Surrogate-model predictions

[estimated hybrid DFT (HSE06)] HfSiO4 (hafnium(IV) silicate) (space group I41/amd), hydrogen-nickel pair (H_{i}–Ni_{i}): binding energy (positive if they attract) (Fermi level at the conduction band's bottom) = -0.24 eV
[ML-predicted hybrid DFT (HSE06)] 4H-carborundum, pair made of germanium replacing silicon and vanadium in an interstitial position: binding energy (positive if they attract) (Fermi level at mid-gap) = 0.03 eV
[surrogate hybrid DFT (HSE06)] Cu2O (space group Pn-3m), C on O's site next to Fe on Cu's site: binding energy (positive if they attract) (C_O(-1) + Fe_Cu(+1) → C_O–Fe_Cu(0)) = 1.47 eV
[ML-estimated hybrid DFT (HSE06)] diamond cubic elemental silicon (space group Fd-3m), vacancy-nitrogen pair (V_{Si}–N_{i}): binding energy (positive if they attract) (v_Si(-1) + N_i(0) → v_Si–N_i(-1)) = 2.76 eV
[ML-estimated hybrid DFT (HSE06)] anatase titanium(IV) oxide, aluminum-manganese pair (Al_{Ti}–Mn_{Ti}): binding energy (positive if they attract) (between neutral defects) = 0.76 eV
[ML-estimated hybrid DFT (HSE06)] monoclinic hafnium(IV) oxide (space group P21/c), lutetium-rhenium pair (Lu_{Hf}–Re_{Hf}): binding energy (positive if they attract) (Lu_Hf(-1) + Re_Hf(0) → Lu_Hf–Re_Hf(-1)) = 0.06 eV
[estimated hybrid DFT (HSE06)] α-aluminum(III) oxide (space group R-3c), tin-oxygen pair (Sn_{Al}–O_{i}): binding energy (positive if they attract) (Sn_Al(-1) + O_i(-2) → Sn_Al–O_i(-3)) = 0.12 eV
[ML-estimated hybrid DFT (HSE06)] diamond-cubic germanium, antimony-beryllium pair (Sb_{Ge}–Be_{i}): binding energy (positive if they attract) (between neutral defects) = 0.35 eV
[estimated hybrid DFT (HSE06)] monoclinic zirconium(IV) oxide, nitrogen-oxygen pair (N_{O}–O_{i}): binding energy (positive if they attract) (Fermi level at the conduction band's bottom) = -0.28 eV
[ML-estimated hybrid DFT (HSE06)] Si2N2O (disilicon dinitride oxide) (space group Cmc21), boron-lutetium pair (B_{Si}–Lu_{Si}): binding energy (positive if they attract) (B_Si(-1) + Lu_Si(0) → B_Si–Lu_Si(-1)) = 0.96 eV
[estimated hybrid DFT (HSE06)] zinc-blende aluminium arsenide, tin-zinc pair (Sn_{Al}–Zn_{Al}): binding energy (positive if they attract) (between neutral defects) = 2.44 eV
[estimated hybrid DFT (HSE06)] zinc-blende indium monophosphide, pair made of oxygen in an interstitial position and vanadium in an interstitial position: binding energy (positive if they attract) (O_i(0) + vanadium_i(+2) → O_i–vanadium_i(+2)) = 0.4 eV
[estimated hybrid DFT (HSE06)] bixbyite scandium sesquioxide, beryllium-copper pair (Be_{i}–Cu_{i}): binding energy (positive if they attract) (between neutral defects) = 0.74 eV
[ML-hybrid DFT (HSE06)] bixbyite In2O3 (space group Ia-3), Ge on In's site next to Ta on In's site: binding energy (positive if they attract) (Fermi level at the conduction band's bottom) = -0.49 eV
[ML-predicted hybrid DFT (HSE06)] alpha-quartz germanium(IV) oxide (space group P3121), sodium-nitrogen pair (Na_{Ge}–N_{i}): binding energy (positive if they attract) (Fermi level at the host's own trapped hole's level) = 0.57 eV
[surrogate hybrid DFT (HSE06)] ZnTe (zinc telluride) (space group F-43m), antimony-tantalum pair (Sb_{Zn}–Ta_{Zn}): binding energy (positive if they attract) (Sb_Zn(-1) + Ta_Zn(+1) → Sb_Zn–Ta_Zn(0)) = 0.55 eV
[ML-estimated hybrid DFT (HSE06)] monoclinic gallium sesquioxide, pair made of carbon replacing oxygen and vanadium in an interstitial position: binding energy (positive if they attract) (Fermi level at the host's own trapped hole's level) = -2.83 eV
[estimated hybrid DFT (HSE06)] alpha-quartz silicon(IV) oxide (space group P3221), fluorine-antimony pair (F_{O}–Sb_{Si}): binding energy (positive if they attract) (between neutral defects) = 4.56 eV
[surrogate hybrid DFT (HSE06)] zinc-blende gallium monophosphide (space group F-43m), cadmium-lithium pair (Cd_{Ga}–Li_{i}): binding energy (positive if they attract) (Cd_Ga(-1) + Li_i(+1) → Cd_Ga–Li_i(0)) = 0.52 eV
[ML-hybrid DFT (HSE06)] 2H-tungsten(IV) selenide, beryllium-fluorine pair (Be_{W}–F_{Se}): binding energy (positive if they attract) (Be_W(-3) + F_Se(0) → Be_W–F_Se(-3)) = 1.95 eV
[ML-estimated hybrid DFT (HSE06)] C (carbon) (space group Fd-3m), chlorine-hydrogen pair (Cl_{C}–H_{i}): binding energy (positive if they attract) (Fermi level at mid-gap) = 3.45 eV
[ML-hybrid DFT (HSE06)] zinc-blende GaAs (space group F-43m), Al on Ga's site next to Fe on Ga's site: binding energy (positive if they attract) (Al_Ga(0) + Fe_Ga(-1) → Al_Ga–Fe_Ga(-1)) = 0.02 eV
[ML-predicted hybrid DFT (HSE06)] wurtzite gallium mononitride, cadmium-yttrium pair (Cd_{Ga}–Y_{Ga}): binding energy (positive if they attract) (Cd_Ga(0) + Y_Ga(0) → Cd_Ga–Y_Ga(0)) = 0.04 eV
[surrogate hybrid DFT (HSE06)] wurtzite aluminium nitride (space group P63mc), silver-tantalum pair (Ag_{Al}–Ta_{Al}): binding energy (positive if they attract) (Ag_Al(-2) + Ta_Al(0) → Ag_Al–Ta_Al(-2)) = 0.38 eV